Machine-learning estimates, not calculations

| compound | theory | work of separation W$_{sep}$ [J/m2] |
|---|---|---|
| Pca2$_{1}$ HfO$_{2}$(100)/P-3m1 MgI$_{2}$(0001) junction | ML-r2SCAN+rVV10 | 0.26 |
| Fm-3m Ir(111)/P6$_{2}$22 NbSi$_{2}$(10-11) junction | ML-r2SCAN+rVV10 | 4.8 |
| P-3m1 Sm$_{2}$O$_{2}$Se(01-11)/Cmcm La$_{3}$TaO$_{7}$(100) junction | ML-r2SCAN+rVV10 | 0.73 |
| Fm-3m Al(111)/P4/nmm ZrSiSe(001) junction | ML-r2SCAN+rVV10 | 0.61 |